Surrogate-model predictions for materials that may not exist (not simulated directly)

When Y8PtCu2 [C2/m] is calculated with ML-r2SCAN meta-GGA, the ωp is 1.9 eV. We ran ML-r2SCAN meta-GGA on Rh3BiNi18Nb4 [P4/mmm, #123] and found that its ωp is 2.2 eV. We ran ML-r2SCAN meta-GGA on Mo3PaSc3C5 [C2/m, #12] and found that its ωp is 2.5 eV. We ran ML-r2SCAN meta-GGA on Nb3Ta3Ti [R-3m, #166] and found that its ωp is 5.2 eV.